Estimated by a model fitted to DFT

estimated r²SCAN+rVV10 run on MoSe₂ (0001) with a Mo₃Ga (111) overlayer (remark: this method failed a lab check: work of separation) finished: work of separation = 1.34 J/m²
estimated r²SCAN+rVV10 run on Sr₃GeO (001) with a SmRh (110) overlayer (remark: this method failed a lab check: work of separation) finished: work of separation = 1.25 J/m²
estimated r²SCAN+rVV10 run on ZrC (100) with a Cu₆Sn₅ (001) overlayer finished: work of separation = 2.07 J/m²
estimated r²SCAN+rVV10 run on Pm-3m SrTl(100) on Immm Li2PdO2(001) (remark: this method failed a lab check: work of separation) finished: work of separation = 1.31 J/m²